## Nd2AlMoO6 [P21/c], O vacancy
ML-r2SCAN with HSE06 band edges results
remark: further charges may be stable; 4f levels left out
transition level above valence band (+1/0): 1.7 eV

## BiSi2Se6 [P21], F on Se's site
ML-hybrid DFT (HSE06) results
remark: further charges may be stable
transition level above valence band (+1/0): 1.4 eV

## NdMoO4Br [P-1], C on O's site
ML-DD-RSH-CAM results
remark: further charges may be stable; 4f levels left out
transition level above valence band (+1/0): 2.2 eV

## HfTiO₄ [P-1], P substituting for O (PO)
ML-hybrid DFT (HSE06) results
remark: further charges may be stable
transition level above valence band (+1/0): 3.3 eV

## CuZn₃InS₅ [P1], Ni substituting for Zn (NiZn)
ML-hybrid DFT (HSE06) results
remark: further charges may be stable
transition level above valence band (+1/0): 0.0 eV

## Ag₃NbSe₂S₂ [Cmm2], Li interstitial defect (Liᵢ)
ML-hybrid DFT (HSE06) results
remark: further charges may be stable
transition level above valence band (+1/0): 1.7 eV

## Ba₃SrO₄ [Cmmm], F substituting for O (FO)
ML-r2SCAN with HSE06 band edges results
remark: further charges may be stable
transition level above valence band (+1/0): 3.4 eV

## Ba₅SrO₆ [C2/m], Sc substituting for Sr (ScSr)
ML-hybrid DFT (HSE06) results
remark: further charges may be stable
transition level above valence band (+1/0): 3.5 eV